Neural-network predictions for known or invented materials (not simulated directly)

ML-GGA-PBEsol run on MnSn2 (space group I4/mcm) finished: electrical resistivity at 300 K = 52 μΩ cm
ML-r²SCAN run on TiNiP₂ (titanium nickel phosphide) (space group P4/nmm), (001) slab finished: workfunction = 5.19 eV
ML-r²SCAN run on EuErNb₂O₈ (europium erbium niobium oxide) (space group I4mm), 300 K finished: isotopically pure lattice thermal conductivity = 3.00 W/mK
ML-r2SCAN+rVV10 run on melt-quenched amorphous zirconium barium oxynitride (Zr₀.₆₈Ba₀.₃₂O₁.₄₈₆N₀.₁₂₉) (remark: a learned potential made the glass) finished: density = 5.32 g/cc